Estimates for ideal, clean interfaces

We ran estimated r2SCAN+rVV10 on CaAg(010) on top of HfSi2(021) and found that its work of separation is 1.8 J m⁻².
We ran estimated r2SCAN+rVV10 on LaZn(110) on top of BaNbO3(100) and found that its work of separation is 2.4 J m⁻².